# A fitted model's guesses for known or invented materials (not simulated directly)

Calculations on the Ta-Mo-Ir compound Ta3MoIr4 in Pmmm with ML-DFT-r2SCAN yield a minimum Drude plasma frequency over polarization directions of 5.41 eV.

Calculations on the Hf-V-Cu compound HfVCu2 in Amm2 with ML-DFT-r2SCAN yield a minimum Drude plasma frequency over polarization directions of 1.96 eV.

With ML-DFT-r2SCAN, we obtain for Ba2Mg2Ga2NO in Ibam a minimum Drude plasma frequency over polarization directions of 1.17 eV.

Calculations on the Ba-Mg-Zn-Sn compound Ba2MgZn4Sn3 in P-4m2 with ML-DFT-r2SCAN yield a minimum Drude plasma frequency over polarization directions of 2.12 eV.